# Surrogate-model predictions for materials that may not exist (not simulated directly)

We ran ML-r2SCAN with HSE06 band edges on Y5Ge3 in contact with Si(111) (remark: this method failed a lab check) and found that its electron barrier is 0.25 eV.

When monoclinic Nb4TiZr3O12As4 (Cm) is calculated with ML-HSE06 hybrid DFT, the electronic permittivity is 9.4.

When rhombohedral LaCrS3 (R-3) is calculated with ML-r2SCAN+rVV10, the bulk modulus is 83 GPa.

We ran ML-r2SCAN+rVV10 on Fm-3m Ag(111) on F-43m LiZnN(110) (remark: this method failed a lab check) and found that its work of separation is 1.26 J/m².

We ran ML-r2SCAN meta-GGA on tetragonal InMgCuTe3(110) (P-4) (from the bulk band edges) and found that its ionization energy is 5.07 eV.

We ran ML-r2SCAN+rVV10 on the Ga(010)/1L-arsenene contact and found that its unrelaxed work of separation is 0.92 J/m².

We ran ML-r2SCAN+rVV10 on a neutral plutonium vacancy in orthorhombic PuTe3 (Cmcm) (Pu-rich) and found that its formation energy is 5.10 eV.

When Ni(001) on anti-anatase-type Mo2N(001) is calculated with ML-r2SCAN+rVV10 (remark: this method failed a lab check), the work of separation is 3.95 J/m².

We ran ML-DD-RSH-CAM with spin-orbit coupling on triclinic BiCd8Mg7S16 (P1) and found that its predicted band gap is 1.59 eV.

We ran ML-r2SCAN meta-GGA on TbLu3AlHfO9 (P21/c) (remark: 4f levels left out) and found that its predicted band gap is 0.75 eV.

When R-3 ZnPtF6(01-12) on I222 Ag2BaSnS4(001) is calculated with ML-r2SCAN+rVV10 (remark: this method failed a lab check), the work of separation is 0.61 J/m².

When amorphous Sc43Te57 is calculated with ML-r2SCAN+rVV10 (remark: a learned potential made the glass), the formation energy is -1.01 eV/atom.

When amorphous Mg0.56Al0.27Sc0.17O1.22 is calculated with ML-r2SCAN meta-GGA (remark: a learned potential made the glass), the formation energy is -3.04 eV/atom.

When amorphous As28Sb9Te63 is calculated with ML-r2SCAN+rVV10 (remark: a learned potential made the glass), the density is 5.57 g/cm³.

When the WAg2S4 bilayer is calculated with ML-r2SCAN+rVV10 (remark: this method failed a lab check), the work of separation is 0.235 J/m².

When amorphous Hf0.91Zr0.09O2 is calculated with ML-r2SCAN+rVV10 (remark: a learned potential made the glass), the density is 9.17 g/cm³.

When monoclinic IrNi3O8 (P2/m) is calculated with ML-DFT-LDA, the bulk modulus is 146 GPa.

We ran ML-r2SCAN+rVV10 with HSE06 band edges on the cubic MgAg(110)/trigonal La2O3(0001) contact (remark: this method failed a lab check) and found that its electron barrier is 1.58 eV.

When amorphous Ge36Sb10Se54 is calculated with ML-r2SCAN with HSE06's shift (remark: a learned potential made the glass; this method failed a lab check), the predicted Tauc gap is 1.05 eV.

When tetragonal Fe25Ti5Te8(001) (I4/m) is calculated with an ML model of the study of adsorption in HSE06 (starting from r2SCAN's structures), the adsorption energy of H by HSE06 is -0.27 eV.

When the ferroelectric orthorhombic HfO2(100)/cubic AgSbF6(100) interface is calculated with ML-r2SCAN+rVV10 with HSE06 band edges, the valence offset (film less substrate) is 0.35 eV.

When P-31m Ta2N(10-10) on P63/mmc MoS2(0001) is calculated with ML-r2SCAN+rVV10 with HSE06 band edges (remark: this method failed a lab check), the electron barrier is 0.53 eV.

When KMnGeF5 (C2/c) is calculated with ML-r2SCAN+U, the hole mass is 3.7 m_e.

We ran an ML model of the study of adsorption in HSE06 (starting from r2SCAN+rVV10's structures) on the (0001) surface of Si19As4 (P3m1) and found that its adsorption energy of S by HSE06 is -0.37 eV.